Learned estimates of DFT results for possibly hypothetical materials:

Nb2Se3(10-1)/CaMg2As2(0001) contact, lattice match 3 / ML-r²SCAN+rVV10 with HSE06 band edges (remark: this method failed a lab check) / electron injection barrier 1.76 eV